# Approximate values from a learned model for materials that may not exist (not simulated directly)

Formula  Theory  Remark  Elastic modulus (E) [GPa]
amorphous (Al2O3)0.315(SnO2)0.601(La2O3)0.084  ML-r2SCAN+rVV10  a learned potential made the glass  132
amorphous Al0.72Y0.24Si0.04O0.84N0.45  ML-r2SCAN+rVV10  a learned potential made the glass  153